ZrAuZn3 (P2_1/m, monoclinic) was studied in ML-r²SCAN, quasi-harmonic to first order, where its r²SCAN orientation-averaged coefficient of linear thermal expansion at room temperature equals 15 ppm/°C.
the interface of β-AlGaO3 with β-(AlxGa1−x)2O3 (x = 0.375), strained to β-AlIn0.25Ga0.75O3 (−201) was studied in an ML model of a dielectric-dependent hybrid + spin-orbit coupling (remark: this method failed a lab check), where its ΔE_v (first layer relative to the second layer) equals -0.1 eV.
Within ML-r²SCAN+rVV10, MgMnSe2 (R3m, rhombohedral) (at 300 K) is found to have an isotopically pure κ_ph of 13 W/m·K.
a tetragonal zirconium monosulfide (001) contact to orthorhombic silver selenate (011) was studied in ML-r²SCAN+rVV10 with HSE06 band edges (remark: this method failed a lab check), where its Schottky barrier to the conduction band equals 0.0 eV.
Within ML-HSE, YCr(BO3)2 (R-3, rhombohedral) is found to have a predicted band-gap energy of 5.0 eV.
A (0001) slab of Ca2Ir3Ga (R-3m, rhombohedral) was studied in an ML model of the study of adsorption in HSE06+D4 (starting from r²SCAN's structures), where its H* adsorption energy ΔE_ads (hybrid DFT, HSE06+D4) equals -1.0 eV.
Mn in Pd at 800 K was studied in ML-r²SCAN, where its free energy of solute segregation to grain boundaries equals 0.0 eV.
Within ML-r²SCAN with HSE06 band edges, O vacancy in HfZrO4 (P4/nmm) (remark: further charges may be stable) is found to have a donor level (+1/0) above E_v of 4.3 eV.
cubic SiGe(110)/chalcopyrite magnesium germanium phosphide (110) was studied in ML-r²SCAN+rVV10 (remark: this method failed a lab check), where its separation work equals 2.2 J/m^2.
Within ML-r²SCAN, 75GeO2–25CaO glass (mol%) (remark: a learned potential made the glass) is found to have a predicted energy gap including band tails of 3.5 eV.
Within ML-r²SCAN, a (001) slab of Ho2Al3Si2 (C2/m, monoclinic) is found to have a surface energy per unit area of 1.3 J/m^2.
Within ML-r²SCAN+U, Nb3B(MoO4)6 (P1, triclinic) is found to have a bulk modulus B of 89 GPa.